Surrogate-model predictions

| Crystal | Theory | Remark | Work of separation [J m-2] |
|---|---|---|---|
| Zn3Mo2O9(001) [P21/m]/CdAs2(100) [I4122] stack | surrogate r2SCAN+rVV10 | - | 0.53 |
| R-3 Mo3Te4(01-12) on Cc Cu2GeS3(010) | surrogate r2SCAN+rVV10 | this method failed a lab check: work of separation | 0.44 |
| Nb3Ge(100) [Pm-3n]/FeNi3(110) [Pm-3m] stack | surrogate r2SCAN+rVV10 | - | 4.18 |
| WC(10-10) [P-6m2]/Bi2Ir2O7(100) [Fd-3m] stack | surrogate r2SCAN+rVV10 | - | 1.65 |